Estimates, from a fitted model

Columns: ML-estimated lattice constant c [Å]; ML-estimated thermal conductivity [W/(m K)]; ML-estimated highest phonon frequency [cm⁻¹]; ML-estimated Vickers hardness [gigapascals]
Rh5SiSn2 [I4/mcm, No. 140] | 8.02, 12, 352, 6.5
NaBrO2 [P4_2/ncm, No. 138] | 9.08, 1.7, 749, 1.28
SmPRu [P-6m2, No. 187] | 5.87, 12, 348, 7.1
CeNa8O6 [R-3, No. 148] | 8.41, 3.6, 478, 2.63
Sn0.96N0.04 [I41/amd] | 8.25, 28, 215, 0.68
TmDy2O4Br [P4/mmm, No. 123] | 10.62, 3.0, 629, 4.49
LuCu3S6H6Cl3 [P-3m1, No. 164] | 8.59, 1.1, 2080, 1.48
FeHf6As2 [P-62m, No. 189] | 3.264, 10, 246, 8.6
TaO1.5S0.5 [P-3m1] | 8.03, 5.8, 659, 10.7
Bi1.81Sb0.19S1.7Se1.3 [R-3m, No. 166] | 31.22, 0.67, 254, 0.92
WAg2S4 [I-42m, No. 121] | 9.64, 1.5, 466, 1.48
Be2CaSb2 [P-3m1, No. 164] | 7.02, 7.5, 454, 4.25
Rb3As2Pd3 [R-3m] | 16.07, 3.8, 297, 1.76
Bi2Ca2Eu [P-3m1, No. 164] | 8.48, 2.4, 164, 1.70
MnNaO4 [I4_1/a, No. 88] | 11.73, 2.5, 911, 1.55
CrTbPO [P4/nmm, No. 129] | 8.96, 4.1, 543, 5.7
CoCaO3 [P6_3/mmc, No. 194] | 7.48, 3.8, 637, 8.0
Zn2NbO9As2 [I4cm, No. 108] | 8.90, 2.0, 976, 4.88
CuCo2BaO6 [P4/mmm, No. 123] | 8.44, 2.5, 693, 7.0
Fe2MgGe2 [I4/mmm, No. 139] | 8.49, 4.5, 338, 4.98
OsPtP [P-62m, No. 189] | 4.078, 20, 424, 9.1
Bi2Rb3I6Cl3 [P-3m1, No. 164] | 11.83, 0.24, 216, 0.51
CaSi0.05P0.95Au [P63/mmc] | 9.53, 2.3, 305, 3.45
RuTmSi3 [I4mm, No. 107] | 10.50, 17, 442, 6.6